{"formula": "Ca₁₂YZn₁₁Pt₆", "sg": "P4/mmm", "xc": "ML-DFT (r2SCAN)", "plasma frequency ω_p [eV]": 3.88}
{"formula": "Al-terminated Nb₂AlC(0001) with a molybdenum(110) overlayer", "xc": "ML-r2SCAN+rVV10", "remark": "this method failed a lab check", "work of interfacial separation per unit area [J m⁻²]": 4.45}